Machine-learning estimates, not calculations

wurtzite GaN, nearest-neighbor pair of Be on the Ga site and Ag in place of one Ga atom / surrogate HSE06 / fixed-charge binding energy for Ag_Ga(0) + Be_Ga(0) → Ag_Ga–Be_Ga(0): 0.71 eV
zinc-blende SiGe in F-43m, complex of a Ge vacancy and interstitial C, an ordered alloy / ML-estimated HSE06 / complex binding energy with E_F at the valence band's top: 3.06 eV
bixbyite In2O3 in Ia-3, complex of nitrogen in place of one oxygen atom and yttrium in place of one indium atom / ML-predicted HSE06 / binding energy (positive if they attract) (between neutral defects): -0.2 eV
α-quartz SiO2, one C atom in place of a host Si atom directly beside a single Be atom replacing Si / estimated HSE06 / fixed-charge binding energy (q = -1): 0.9 eV